Values estimated by a neural network for real and hypothetical materials

ML-DFT (r2SCAN) run on SrRu₂Sb₂ (P2₁/c) finished: bulk modulus = 92 GPa
ML-r²SCAN+rVV10 run on Ba₃Y₁₀Sn₂Ge₉ (C222) finished: bulk modulus = 59 GPa
ML-r²SCAN+rVV10 run on Tl₂NbSe₂ (R3m) finished: bulk modulus = 45.3 GPa
ML-DFT (r2SCAN) run on La2Zn3Ag14Pt3 (Ibam) finished: bulk modulus = 103 GPa
ML-r²SCAN+U run on MnCrF₇ (C222₁) finished: bulk modulus = 38.6 GPa
ML-r²SCAN+rVV10 run on CsKO (I4/mmm) finished: bulk modulus = 23.2 GPa
ML-DFT (r2SCAN) run on La₃NiO₄ (Cmmm) finished: bulk modulus = 125 GPa
ML-DFT (r2SCAN) run on Nb4Ni5Sn5 (I-4) finished: bulk modulus = 140 GPa
ML-DFT (r2SCAN) run on Ni₃ZnGa₂ (P6/mmm) finished: bulk modulus = 148 GPa
ML-DFT (r2SCAN) run on Ba2Rh2CuGe3 (Amm2) finished: bulk modulus = 68 GPa
ML-DFT (r2SCAN) run on Zn3Pd4Au (R-3m) finished: bulk modulus = 160 GPa
ML-DFT (r2SCAN) run on Ca3Pt8Cu (R3m) finished: bulk modulus = 156 GPa